Estimated by a model fitted to DFT

The Fe interstitial [+3] in SiC (P63mc) (4H) was studied in ML-estimated r2SCAN, where its activation energy for migration equals 2.92 eV.
Within surrogate r2SCAN, interstitially diffusing Ag [+1] in tetragonal ZrO2 is found to have an energy barrier for diffusion (excluding formation) of 1.66 eV.